# A fitted model's guesses (not simulated directly)

Compound	Theory	Remark	Electron barrier [eV]
a-Al₀.₉La₀.₁O₁.₅ gate dielectric on GaN	ML-r²SCAN with hybrid band edges	a learned potential made the glass; this method failed a lab check	2.57